Machine-learning estimates, not calculations

With surrogate r²SCAN, we obtain for Br_i diffusion in HfO2 (P21/c) (monoclinic, triply positive) a migration barrier of 2.39 eV.

Calculations on the (V_Si–Ge_Si) defect complex in 3C-SiC with ML-predicted HSE06 yield an Eb (Fermi energy at mid-gap, positive = bound) of -0.03 eV.

With ML-HSE06, we obtain for the (Ni_Zr–Hf_Zr) defect complex in monoclinic ZrO2 (remark: shallow levels aren't counted) a (2-/3-) triple acceptor level below the conduction band of 0.19 eV.

With ML-HSE06, we obtain for the (Zr_Ga–Sc_Ga) defect complex in GaN an Eb ((Sc_Ga-Zr_Ga)⁺ formed from Sc_Ga⁰ + Zr_Ga⁺, positive = bound) of 0.09 eV.

Calculations on the (Mo_Al–La_Al) defect complex in corundum (Al2O3) with estimated HSE06 (remark: shallow levels aren't counted) yield a (3+/2+) triple donor level above the valence band of 1.72 eV.

With estimated HSE06, we obtain for the (Cl_i–Al_Si) defect complex in Si an Eb (Fermi energy at the conduction band edge, positive = bound) of 0.93 eV.